| formula | space group | functional | predicted band gap [eV] |
|---|---|---|---|
| Zn3In2O6 | No. 160 | ML-HSE06 hybrid DFT | 2.2 |